Approximate values: calculated results with some random noise added.

What does approximate HSE06 give for the 3D migration energy barrier E_m of Be migration by the interstitial mechanism in CdTe (F-43m, zinc-blende, charge +2)? about 0.3 eV.
Approximate HSE06 migration energy along [0 0 1] for As_i migration in ordered Hf0.5Zr0.5O2 (Pc, no. 7, ordered ferroelectric, q=-1): about 0.6 eV.
Using approximate r2SCAN, we find that the 3D migration energy barrier E_m for the Al–vacancy pair moving on the Si sublattice in CSi (F-43m, no. 216, 3C, q=-2, unpaired electrons: 3) (remark: The lowest form has the vacancy as far from the guest as the definition allows, so they may repel, and be kept together only by the definition; If the spin changes on the way, to 1 unpaired electrons, the barrier in r2SCAN could be as low as 3.68 eV; If the spin changes on the way, to 1 unpaired electrons, the barrier in HSE06 could be as low as 3.61 eV) is about 4.4 eV.
With the approximate r2SCAN functional, the E_mig within the (0 0 1) plane for In_i migration in Se2W (P6_3/mmc, no. 194, bulk 2H, q=+1) (remark: r2SCAN's barrier changed by -0.24 eV from the smaller supercell to the larger, so it may not be converged in the cell's size) works out to 1.78 eV.
If you need the 3D migration energy barrier E_m for H migration by the interstitial mechanism in CaF2 (Fm-3m, fluorite-type, charge -1), approximate r2SCAN gives 0.70 eV.
[approximate HSE06] The 3D migration energy barrier E_m for interstitial vanadium diffusion in ordered Si0.5Ge0.5 (F-43m, no. 216, ordered zinc-blende, q=0, unpaired electrons: 1) (remark: If the spin changes on the way, to 5 unpaired electrons, the barrier in r2SCAN could be as low as 0.89 eV; If the spin changes on the way, to 5 unpaired electrons, the barrier in HSE06 could be as low as 0.68 eV; If the spin changes on the way, to 3 unpaired electrons, the barrier in r2SCAN could be as low as 1.07 eV; If the spin changes on the way, to 3 unpaired electrons, the barrier in HSE06 could be as low as 0.86 eV) is about 1.2 eV.
Question: For the S–vacancy pair moving on the P sublattice in InP (q=0), what is the 3D migration energy barrier E_m in approximate HSE06? Answer: 2.4 eV.
Using approximate HSE06, we find that the migration energy along [0 0 1] for Sn_i migration in HfO4Si (I4_1/amd, no. 141, zircon-type, q=+4) is 1.7 eV.
Q: What is the approximate HSE06 E_mig within the (0 0 1) plane for C migration by the interstitial mechanism in BN (P63/mmc, hexagonal, charge 0, unpaired electrons: 2)? A: 0.92 eV.
The predicted 3D migration energy barrier E_m for P_i migration in GaSb (q=-1) (remark: The final single points moved r2SCAN's barrier by +0.25 eV, so it depends on the k-points, or on which electronic state a run finds), using approximate r2SCAN, is 0.84 eV.
The predicted E_mig within the (0 0 1) plane for B migration by the interstitial mechanism in MoS2 (P63/mmc, bulk 2H, charge -1), using approximate r2SCAN, is 1.3 eV.
The table lists the approximate r2SCAN 3D migration energy barrier E_m for Zn_i migration in BN (F-43m, no. 216, zinc-blende, q=0) (remark: At the highest saddle the closed shell isn't the lowest electronic state) as 4.41 eV.
